Calculated results with some random noise added

h-BN (P63/mmc), Be_B-Mg_B pair / approximate HSE06 (remark: Be_B–Mg_B(0) has rearranged away from the named sites) / fixed-charge binding energy (q = 0): 1.51 eV
alpha-GaN, Li atom occupying a Ga site beside a B atom occupying a Ga site / approximate HSE06 / fixed-charge binding energy (q = 0): 0.34 eV
α-Al2O3, N_O substitution next to Zn at an Al site / approximate HSE06 / binding energy in the neutral charge state: 1.25 eV
HfZrO4 (Pc), O vacancy paired with interstitial H, an ordered alloy / approximate HSE06 / stabilization energy of the pair in v_O(+2) + H_i(+1) → v_O–H_i(+3): 0.14 eV
fluorite CaF2, La_Ca-O_F pair / approximate HSE06 / pair binding energy at total charge 0: 1.01 eV
c-In2O3, Hf substituting for In immediately neighbouring the O_i defect / approximate HSE06 / ε(+1/-1) referenced to the valence band edge: 2.41 eV
silicon, Sb_Si substitutional defect immediately neighbouring substitutional C on the Si site / approximate HSE06 / binding energy with pair and constituents neutral: -0.06 eV
monoclinic HfO2, nearest-neighbour pair of one N atom in an interstitial position and Ti at a site normally held by Hf / approximate HSE06 (remark: Ti_Hf–N_i(-3) can rearrange into a lower defect; Ti_Hf–N_i can rearrange into a lower defect) / transition level above valence band (-1/-3): 3.16 eV
monoclinic ZrO2 (P21/c), nearest-neighbor pair of nitrogen substituting for oxygen and carbon in place of one oxygen atom / approximate HSE06 (remark: C_O–N_O(+7) may not be converged; C_O(+6) may not be converged; a level of C_O–N_O may be missing) / binding energy (positive if they attract) (C_O(+6) + N_O(+1) → C_O–N_O(+7)): 0.18 eV
anatase TiO2, N_O substitutional defect immediately neighbouring the N-on-O substitution / approximate HSE06 (remark: a level of N_O–N_O may be missing) / binding energy with the Fermi level at the conduction band's bottom: -0.19 eV
4H-SiC, nearest-neighbor pair of a V_Si vacancy and P at a Si site / approximate HSE06 (remark: P_Si–v_Si can rearrange into a lower defect; v_Si(-4) may not be converged; v_Si can rearrange into a lower defect) / stabilization energy of the pair in P_Si(+1) + v_Si(-4) → P_Si–v_Si(-3): 2.03 eV
zinc-blende GaAs, nearest-neighbor pair of a Ga vacancy and O replacing an As atom / approximate HSE06 / ε(-1/-2) referenced to the valence band edge: 1 eV
alpha-SnO (P4/nmm), F atom occupying an O site next to Ga substituting for Sn / approximate HSE06 / neutral binding energy: 0.83 eV
germanium, substitutional S on the Ge site immediately neighbouring a single Sn atom replacing Ge / approximate HSE06 / binding energy (positive if they attract) (Fermi level at the conduction band's bottom): 0.23 eV
rhombohedral LaAlO3 (R-3c), F in place of one O atom paired with substitutional N on the O sublattice / approximate HSE06 / pair binding energy (F_O(+1) + N_O(+4) → F_O–N_O(+5)): -0.12 eV
AlAs, vacancy-assisted Ge on Al sites (with V_Al) in the -2 charge state, zinc-blende / approximate r2SCAN / diffusion barrier (in all three dimensions): 2.23 eV
wurtzite AlN (P63mc), C_N-Y_Al pair / approximate HSE06 / binding energy (positive if they attract) (C_N(-1) + Y_Al(0) → C_N–Y_Al(-1)): 0.19 eV
alpha-quartz SiO2 (P3221), S_O-Zr_Si pair / approximate HSE06 / binding energy of the complex formed via S_O(0) + Zr_Si(-1) → S_O–Zr_Si(-1): 0.51 eV
GaP (F-43m), nitrogen hopping via vacancies, zinc-blende, on P's site, paired with a vacancy of P, charge -1 / approximate HSE06 / energy barrier for diffusion (excluding formation) (in all three dimensions): 2.39 eV
β-Ga2O3, interstitial H atom in the first coordination shell of substitutional Mg on the Ga site / approximate HSE06 / energy lowering upon pairing, Mg_Ga(0) + H_i(+1) → Mg_Ga–H_i(+1): 0.33 eV
2H-WS2, C in place of one S atom / approximate HSE06 / thermodynamic -1/-2 level above the valence band: 0.81 eV
zinc-blende CdTe (F-43m), nearest-neighbor pair of the Te vacancy and the Te vacancy / approximate HSE06 / binding energy (attraction positive) for v_Te(+2) + v_Te(+2) → v_Te–v_Te(+4): -1.48 eV
β-Si3N4 (P63/m), C on Si's site next to C on Si's site / approximate HSE06 / position of the +1/0 level above the VBM: 1.56 eV
ZnO, +1 state of Na_i, wurtzite / approximate r2SCAN / migration barrier (within the (0 0 1) plane): 0.86 eV
bulk 2H-MoS2, selenium replacing a sulfur atom next to a vacant molybdenum site / approximate HSE06 (remark: Se_S–v_Mo(-3) may not be converged) / -2/-3 charge-state transition energy above the VBM: 1.4 eV
BeO (P63mc), F interstitial [-1], wurtzite / approximate HSE06 / long-range migration barrier (within the (0 0 1) plane): 0.33 eV
C (Fd-3m), Al on C's site next to interstitial H / approximate HSE06 / energy lowering upon pairing, Al_C(-1) + H_i(+1) → Al_C–H_i(0): 1.85 eV
bixbyite Sc2O3, H_i interstitial beside the O vacancy / approximate HSE06 / energy gain upon v_O(0) + H_i(-1) → v_O–H_i(-1): 0.4 eV
Pt (Fm-3m), In migration by the vacancy mechanism, fcc, on Pt's site, paired with a vacancy of Pt / approximate r2SCAN / migration barrier (in all three dimensions): 1.06 eV
La2O3 (P-3m1), Zr substituting La and migrating via a La vacancy with charge -2, hexagonal / approximate r2SCAN / migration energy (within the (0 0 1) plane): 2.23 eV
rutile SnO2, +2 state of Ag(i), unpaired electrons: 1 / approximate r2SCAN / energy barrier for diffusion (excluding formation) (along [0 0 1]): 0.59 eV
Al (Fm-3m), mobile interstitial He, fcc / approximate r2SCAN / activation energy for migration (in all three dimensions): 0 eV